Surrogate-model predictions for materials that may not exist:

ML-r²SCAN+U run on In2UBr6 (P21/c) finished: hole effective mass = 6.4 mₑ
ML-r²SCAN+rVV10 run on C4H10BFP2O (P-1) finished: hole effective mass = 7.1 mₑ
ML-r2SCAN run on Na2Zr9N12O (P63/mmc) finished: hole effective mass = 1.33 mₑ
ML-r²SCAN+rVV10 run on B6H8AuBrN2 (P21/c) finished: hole effective mass = 2.35 mₑ
ML-r²SCAN+U run on MnGaSnO5 (Pnnm) finished: hole effective mass = 3.8 mₑ
ML-HSE06 with spin-orbit coupling where it matters, averaged at 300 K, over all directions run on Ba(BF4)2 (R-3m) finished: HSE06 mean hole effective mass m_h* = 9.1 mₑ
ML-r2SCAN run on ScTa(PO4)2(SO4) (Cc) finished: hole effective mass = 5.1 mₑ
ML-r²SCAN+rVV10 run on C16H24N6O8 (P-1) finished: hole effective mass = 11.9 mₑ
ML-r²SCAN+rVV10 run on RbGaPo2 (I4/mcm) finished: hole effective mass = 0.66 mₑ
ML-r²SCAN+rVV10 run on RbK5O3 (C2/m) finished: hole effective mass = 8.1 mₑ
ML-r2SCAN run on SrPt(BO3)2 (R-3) finished: hole effective mass = 2.69 mₑ
ML-r²SCAN+rVV10 run on Ba4Te3Se (Pmm2) finished: hole effective mass = 0.73 mₑ